Sr2CdWO6 (strontium cadmium tungsten oxide) (I4/m), (100) face, from the bulk band edges
functional: ML-hybrid DFT (HSE06)
ionization potential: 7.1 eV

strontium zinc nitride Sr$_{2}$ZnN$_{2}$ (I4/mmm), (107) slab
functional: ML-DFT (r2SCAN)
surface energy per unit area: 0.7 J/m^2

K(110) on AlPO$_{4}$(10$\bar{1}$2)
functional: ML-r²SCAN+rVV10
remark: this method failed a lab check
W$_{sep}$: 0.5 J/m^2

Ti$_{3}$C$_{2}$Cl$_{2}$/monolayer MoSSe (Se side down)
functional: ML-r²SCAN+rVV10 with HSE06 band edges
remark: this method failed a lab check
n-type Schottky barrier height: 1.0 eV

Ti$_{2}$AgZn$_{3}$ intermetallic (P4/mmm), (111) slab
functional: ML-RPBE
RPBE adsorption energy of N: -1.8 eV

Nd3Tl5 (Cmcm), (150) surface
functional: ML-RPBE
RPBE adsorption energy of H: -0.3 eV

amorphous As$_{13}$Se$_{48}$Te$_{39}$
functional: ML-r²SCAN+D3
remark: a learned potential made the glass
energy of formation: 0.1 eV/atom

amorphous As$_{10}$S$_{42}$Se$_{6}$Si$_{11}$Ti$_{31}$
functional: ML-r²SCAN+D3
remark: a learned potential made the glass
energy of formation: -1.0 eV/atom

RbCd$_{4}$AsP$_{2}$ (R$\bar{3}$m)
functional: ML-hybrid DFT (HSE06)
estimated bandgap: 0.5 eV

Ti (P63/mmc), dilute Ru solute
functional: ML-DFT (r2SCAN)
enthalpy of solution from the pure element: -0.2 eV

ordered Cd$_{0.5}$Zn$_{0.5}$Te (P$\bar{4}$m2), N$_{Te}$ defect
functional: ML-hybrid DFT (HSE06)
remark: further charges may be stable
transition level ε(0/-) measured from the VBM: 0.0 eV

Ba6La2Sn2P (Imm2), (121) surface
functional: an ML model of the study of adsorption in HSE06+D4 (starting from r²SCAN's structures)
H adsorption energy (HSE06+D4): -1.0 eV